{"compound": "bcc chromium", "system": "dilute solid solution of antimony", "method": "ML-r²SCAN", "solution energy E_sol (elemental solute reference) [eV]": 1.21}
{"compound": "LaIrF6", "space_group": "Fm-3m, #225", "method": "ML-r²SCAN", "hole effective mass [m_0]": 9.7}
{"compound": "glassy 78.8SrO-13.3In2O3-7.9Al2O3 (mol%)", "method": "ML-r²SCAN", "remark": "a learned potential made the glass", "total dielectric constant (electronic + ionic)": 13.3}
{"compound": "Rh(001) on LiYF4(112) (scheelite structure)", "method": "ML-r²SCAN+rVV10", "remark": "this method failed a lab check", "work of separation W_sep [J/m²]": 0.63}
{"compound": "TiV5C4", "space_group": "C2/m", "system": "(11-2) surface", "method": "ML-r²SCAN", "electron work function [eV]": 4.21}
{"compound": "glassy Ba26Hf29Te45", "method": "ML-r²SCAN", "remark": "a learned potential made the glass", "total dielectric constant (electronic + ionic)": 17.1}
{"compound": "Ac2SiO5", "space_group": "Cmc21", "system": "Sn on Ac's site, in the growth that favours it most", "method": "ML-r²SCAN with HSE06 band edges", "remark": "further charges may be stable", "E_form (E_F at midgap) [eV]": 1.50}
{"compound": "ScTi2N3", "space_group": "P-3m1, #164", "method": "ML-r²SCAN, quasi-harmonic to first order", "average linear CTE at 300 K (r2SCAN) [ppm/°C]": 7.3}
{"compound": "KCaTaS4", "space_group": "P-1, #2", "system": "(001) face", "method": "an ML model of the study of adsorption in HSE06 (starting from r²SCAN's structures)", "E_ads of NH3 (HSE06) [eV]": -0.63}
{"compound": "AgZrVO5", "space_group": "C2/c, #15", "method": "ML-r²SCAN", "estimated electronic band gap [eV]": 2.11}
{"compound": "glassy C61Ti39 (density 1.960 g/cm³)", "method": "ML-r²SCAN+rVV10", "remark": "a learned potential made the glass", "E_form [eV atom⁻¹]": -0.21}
{"compound": "La5Si3 on GaAs(110)", "method": "ML-r²SCAN with HSE06 band edges", "remark": "this method failed a lab check", "Schottky barrier Φ_n [eV]": 0.57}
{"compound": "Hg3TeMo8S19", "space_group": "Fmmm, #69", "method": "ML-r²SCAN", "estimated electronic band gap [eV]": 0.67}
{"compound": "In0.75Al0.25As0.625P0.375/Zn0.5625Cd0.4375Se on InP(001)", "method": "ML-HSE06 + SOC", "remark": "this method failed a lab check", "conduction band offset ΔE_c (positive if lower in the first layer) [eV]": -0.07}
{"compound": "NaLiAg2I4", "space_group": "I-4", "method": "ML-HSE", "estimated electronic band gap [eV]": 3.55}